Values estimated by a neural network for known or invented materials (not simulated directly):

When the (102) surface of CdSnAsP (I212121) is calculated with ML-DFT (r2SCAN), the valence band maximum below the vacuum level is 5.24 eV.
We ran ML-r²SCAN+rVV10 on monoclinic K₈Pr₆Se₃S₁₂ (20-1) (P2, monoclinic) (remark: 4f levels left out) and found that its valence band maximum below the vacuum level is 3.90 eV.
We ran ML-DFT (r2SCAN) on the (0001) surface of HgGa4As4Te (R3m) and found that its valence band maximum below the vacuum level is 4.88 eV.
We ran ML-r²SCAN+U on the (0001) surface of NpO2Cl2 (P3m1) and found that its valence band maximum below the vacuum level is 8.14 eV.
We ran ML-r²SCAN+rVV10 on trigonal Mg₂In₂SeTe₄ (01-11) (P-3m1, trigonal) and found that its valence band maximum below the vacuum level is 5.29 eV.
We ran ML-DFT (r2SCAN) on rhombohedral Ba₂MgIrO₆ (01-12) (R-3m, rhombohedral) and found that its valence band maximum below the vacuum level is 3.63 eV.
We ran ML-r²SCAN+rVV10 on monoclinic BiIn₃S₆ (10-1) (P2₁/m, monoclinic) and found that its valence band maximum below the vacuum level is 6.19 eV.
We ran ML-DFT (r2SCAN) on orthorhombic Rb₂Zn₆O₇ (010) (Pnnm, orthorhombic) and found that its valence band maximum below the vacuum level is 4.50 eV.
We ran ML-DFT (r2SCAN) on tetragonal Ca₄SrO₅ (310) (I4/m, tetragonal) and found that its valence band maximum below the vacuum level is 4.04 eV.
We ran ML-DFT (r2SCAN) on monoclinic Sr₂Sc₂O₅ (100) (C2/m, monoclinic) and found that its valence band maximum below the vacuum level is 4.59 eV.
We ran ML-r²SCAN+rVV10 on monoclinic CsRb₃I₁₂Br₄ (011) (P2₁/c, monoclinic) and found that its valence band maximum below the vacuum level is 6.06 eV.
We ran ML-DFT (r2SCAN) on tetragonal BaSrTi₂N₄ (001) (P4/nmm, tetragonal) and found that its valence band maximum below the vacuum level is 1.90 eV.
We ran ML-DFT (r2SCAN) on the (111) surface of In3AsSe3 (P213) and found that its valence band maximum below the vacuum level is 5.67 eV.
We ran ML-r²SCAN+rVV10 on orthorhombic C₂H₂Cs₂N₁₀ (210) (P2₁2₁2₁, orthorhombic) and found that its valence band maximum below the vacuum level is 5.57 eV.
When trigonal InAl₃Te₆ (11-20) (P3₁, trigonal) is calculated with ML-DFT (r2SCAN), the valence band maximum below the vacuum level is 5.50 eV.
When the (110) surface of SrZnAl2S5 (P21/c) is calculated with ML-r²SCAN+rVV10, the valence band maximum below the vacuum level is 5.92 eV.